Estimates from a network trained on simulations for possibly hypothetical materials

InSiTe3 in C2/m, monoclinic, As(Te) center, Δμ at the growth limit of lowest defect ΔH_f
functional: ML-r²SCAN+rVV10 with HSE06 band edges
remark: further charges may be stable
formation energy with Fermi level in mid gap: 0.79 eV

ZnxCd1−xSe (x = 0.375)/In0.5625Al0.4375As0.6875Sb0.3125 grown on GaAs(110)
functional: ML-HSE06 with spin–orbit coupling
remark: this method failed a lab check
hole barrier from the first layer into the second: -1.20 eV